hafnium silicate–IrZn interface, interfacial oxygen 2 nm⁻²
functional: ML-DFT (r2SCAN)
remark: a learned potential made the glass; this method failed a lab check
effective work function: 4.83 eV

hafnium oxide–largely disordered CdHf interface
functional: ML-DFT (r2SCAN)
remark: a learned potential made the glass; this method failed a lab check
effective work function: 3.52 eV

crystalline Al3W on amorphous HfSiO4
functional: ML-DFT (r2SCAN)
remark: a learned potential made the glass; this method failed a lab check
effective work function: 4.05 eV

alumina–largely disordered BeIr interface, interfacial oxygen 7 nm⁻²
functional: ML-DFT (r2SCAN)
remark: a learned potential made the glass; this method failed a lab check
effective work function: 4.94 eV

hafnium oxide–Bi₃Cu interface, interfacial oxygen 4.5 nm⁻²
functional: ML-DFT (r2SCAN)
remark: a learned potential made the glass; this method failed a lab check
effective work function: 4.98 eV

hafnium oxide–Ba₃Ir interface, interfacial oxygen 2 nm⁻²
functional: ML-DFT (r2SCAN)
remark: a learned potential made the glass; this method failed a lab check
effective work function: 3.27 eV

crystalline NbC on amorphous SiO2
functional: ML-DFT (r2SCAN)
remark: a learned potential made the glass; this method failed a lab check
effective work function: 4.05 eV

hafnium oxide–CoRe interface
functional: ML-DFT (r2SCAN)
remark: a learned potential made the glass; this method failed a lab check
effective work function: 4.28 eV

alumina–HfW interface, interfacial oxygen 2 nm⁻²
functional: ML-DFT (r2SCAN)
remark: a learned potential made the glass; this method failed a lab check
effective work function: 3.79 eV

crystalline Ti3ZrN4 on amorphous ZrO2 with 2 O/nm² between them
functional: ML-DFT (r2SCAN)
remark: a learned potential made the glass; this method failed a lab check
effective work function: 3.92 eV

alumina–largely disordered LaRu interface
functional: ML-DFT (r2SCAN)
remark: a learned potential made the glass; this method failed a lab check
effective work function: 3.19 eV

alumina–crystalline Ti₃ScN₄ interface, interfacial oxygen 7 nm⁻²
functional: ML-DFT (r2SCAN)
remark: a learned potential made the glass; this method failed a lab check
effective work function: 5.46 eV

alumina–largely disordered Hf₃Ta interface
functional: ML-DFT (r2SCAN)
remark: a learned potential made the glass; this method failed a lab check
effective work function: 3.62 eV

silica–InTi interface
functional: ML-DFT (r2SCAN)
remark: a learned potential made the glass; this method failed a lab check
effective work function: 4.13 eV

crystalline Pt3Nb on amorphous SiO2
functional: ML-DFT (r2SCAN)
remark: a learned potential made the glass; this method failed a lab check
effective work function: 4.80 eV

hafnium oxide–crystalline CrMo interface
functional: ML-DFT (r2SCAN)
remark: a learned potential made the glass; this method failed a lab check
effective work function: 3.96 eV

alumina–crystalline Ti₃Au interface
functional: ML-DFT (r2SCAN)
remark: a learned potential made the glass; this method failed a lab check
effective work function: 3.85 eV

Mo3Al on amorphous HfO2
functional: ML-DFT (r2SCAN)
remark: a learned potential made the glass; this method failed a lab check
effective work function: 3.76 eV

zirconia–Y₃Nb interface, interfacial oxygen 2 nm⁻²
functional: ML-DFT (r2SCAN)
remark: a learned potential made the glass; this method failed a lab check
effective work function: 3.52 eV

crystalline TiAlN2 on amorphous SiO2
functional: ML-DFT (r2SCAN)
remark: a learned potential made the glass; this method failed a lab check
effective work function: 3.19 eV

hafnium silicate–Cr₃Pt interface
functional: ML-DFT (r2SCAN)
remark: a learned potential made the glass; this method failed a lab check
effective work function: 4.46 eV

silica–ReAl interface
functional: ML-DFT (r2SCAN)
remark: a learned potential made the glass; this method failed a lab check
effective work function: 3.95 eV

hafnium silicate–Al₃Pt interface, interfacial oxygen 7 nm⁻²
functional: ML-DFT (r2SCAN)
remark: a learned potential made the glass; this method failed a lab check
effective work function: 3.87 eV

hafnium silicate–Hf₃Cu interface
functional: ML-DFT (r2SCAN)
remark: a learned potential made the glass; this method failed a lab check
effective work function: 3.92 eV

hafnium oxide–crystalline Nb₃Ti interface
functional: ML-DFT (r2SCAN)
remark: a learned potential made the glass; this method failed a lab check
effective work function: 3.73 eV

zirconia–IrW interface, interfacial oxygen 7 nm⁻²
functional: ML-DFT (r2SCAN)
remark: a learned potential made the glass; this method failed a lab check
effective work function: 5.05 eV

zirconia–NiZn interface
functional: ML-DFT (r2SCAN)
remark: a learned potential made the glass; this method failed a lab check
effective work function: 3.93 eV

zirconia–Mg₃Ba interface, interfacial oxygen 7 nm⁻²
functional: ML-DFT (r2SCAN)
remark: a learned potential made the glass; this method failed a lab check
effective work function: 3.49 eV

crystalline Hf3ZrN4 on amorphous HfO2 with 2 O/nm² between them
functional: ML-DFT (r2SCAN)
remark: a learned potential made the glass; this method failed a lab check
effective work function: 3.62 eV

Al3Co on amorphous SiO2
functional: ML-DFT (r2SCAN)
remark: a learned potential made the glass; this method failed a lab check
effective work function: 4.03 eV

hafnium oxide–Re₃Y interface, interfacial oxygen 7 nm⁻²
functional: ML-DFT (r2SCAN)
remark: a learned potential made the glass; this method failed a lab check
effective work function: 3.70 eV

alumina–crystalline MnTi interface
functional: ML-DFT (r2SCAN)
remark: a learned potential made the glass; this method failed a lab check
effective work function: 3.80 eV